Estimates for ideal, clean interfaces

| compound | theory | remark | ideal work of separation [J m⁻²] |
|---|---|---|---|
| film of Ba2Nb5O9(001) [P4/mmm] on Mg3NF3(100) [Pm-3m] | ML-predicted r²SCAN+rVV10 | this method failed a lab check: work of separation | 2.59 |
| film of TiRu(110) [Pm-3m] on YAlO3(001) [Pnma] | ML-predicted r²SCAN+rVV10 | this method failed a lab check: work of separation | 2.53 |
| film of TiRe(110) [Pm-3m] on TaB2(10-11) [P6/mmm] | ML-predicted r²SCAN+rVV10 | - | 4.95 |
| Fm-3m Au(111) on Pm-3m YPt3(100) | ML-predicted r²SCAN+rVV10 | - | 2.89 |
| film of LaSn3(111) [Pm-3m] on Zr(0001) [P63/mmc] | ML-predicted r²SCAN+rVV10 | - | 2.63 |
| P-3m1 Ta2C(0001) on Pbcn BiVO4(010) | ML-predicted r²SCAN+rVV10 | this method failed a lab check: work of separation | 3.07 |
| R-3m Ti5Al2C3(0001) on Pm-3m KMnF3(111) | ML-predicted r²SCAN+rVV10 | this method failed a lab check: work of separation | 2.63 |
| P-3m1 Er2O2Se(01-11) on C2/c Bi2Ti4O11(100) | ML-predicted r²SCAN+rVV10 | - | 0.52 |
| film of NiSi(111) [Pnma] on MoC(10-10) [P-6m2] | ML-predicted r²SCAN+rVV10 | - | 3.78 |
| film of W(110) [Pm-3n] on B6As(10-11) [R-3m] | ML-predicted r²SCAN+rVV10 | this method failed a lab check: work of separation | 3.61 |
| film of CoGe(100) [C2/m] on Ta3Al2C(100) [P4132] | ML-predicted r²SCAN+rVV10 | - | 3.52 |
| P63/mmc Co(0001) on P63mc AlN(10-10) | ML-predicted r²SCAN+rVV10 | this method failed a lab check: work of separation | 2.27 |